| compound | symmetry | method | elastic stiffness constant C$_{12}$ [GPa] |
|---|---|---|---|
| Mn₂CO | Pmm2, orthorhombic | ML-r2SCAN | 96 |
| Ba$_{12}$Ca$_{14}$O$_{35}$Zn$_{4}$ | F23, no. 196 | ML-r2SCAN | 56 |
| Y8Ge3NaS4 | R-3m | ML-r2SCAN | 34 |
| AuCu$_{3}$Ga$_{4}$Y$_{2}$ | P$\bar{4}$m2, no. 115 | ML-r2SCAN | 58 |
| Ga$_{2}$RhSi$_{2}$ | C2/m, no. 12 | ML-r2SCAN | 85 |
| Y3W4 | I4/mmm | ML-r2SCAN | 66 |
| Ba$_{2}$BiCoO$_{5}$ | P2$_{1}$/c, no. 14 | ML-r²SCAN+U | 40 |
| Nb3Fe4NiS16 | C2/c | ML-r²SCAN+rVV10 | 23 |
| As$_{4}$MgRh$_{5}$ | P4/mmm, no. 123 | ML-r2SCAN | 126 |
| CuPb$_{4}$Pd$_{2}$Pt$_{6}$Zn$_{6}$ | Pm, no. 6 | ML-r2SCAN | 102 |
| As$_{6}$O$_{24}$Ti$_{3}$W | Cc, no. 9 | ML-r2SCAN | 25 |
| LiNOZr | I4$_{1}$cd, no. 110 | ML-r2SCAN | 111 |
| F$_{6}$MoPd | P$\bar{1}$, no. 2 | ML-r²SCAN+U | 9 |
| HfNaSe$_{2}$ | R$\bar{3}$m, no. 166 | ML-r2SCAN | 33 |
| CaF$_{6}$MnPd | C2/c, no. 15 | ML-r2SCAN | 65 |
| SrV10O15 | Cmce | ML-r²SCAN+U | 118 |
| F$_{11}$Hg$_{2}$Ta$_{2}$ | C2/c, no. 15 | ML-r2SCAN | 19 |
| CoLa$_{2}$Sn$_{2}$ | C2/m, no. 12 | ML-r2SCAN | 41 |
| AgF$_{13}$Pd$_{6}$Y | Pm, no. 6 | ML-r2SCAN | 53 |
| TiRh6Co4 | P-6m2 | ML-r2SCAN | 168 |
| In$_{11}$O$_{24}$Sb$_{3}$ | P1, no. 1 | ML-r2SCAN | 131 |
| CdP4O11 | P21/c | ML-r2SCAN | 17 |
| Ac$_{2}$Ir$_{2}$O$_{7}$ | Fd$\bar{3}$m, no. 227 | ML-r2SCAN | 152 |
| Mg$_{2}$Ni$_{3}$Sr | R$\bar{3}$m, no. 166 | ML-r2SCAN | 47 |